Values estimated by a neural network (not first-principles results).

Formula, Space group, Case, Theory, Remark, Transition level above valence band (+1/0) [eV]
SnTaO4, P2/c, F_O, ML-r2SCAN with HSE06 band edges, further charges may be stable, 2.55
laurionite-type Sr(OH)I, -, V_I, ML-r2SCAN+rVV10 with HSE06 band edges, further charges may be stable, 3.98
HfTiO4, I41/a, interstitial H, ML-DD-RSH-CAM, further charges may be stable, 4.12
CsTeSe3, P2_1/c, F_Se, ML-HSE06 hybrid DFT, further charges may be stable, 0.28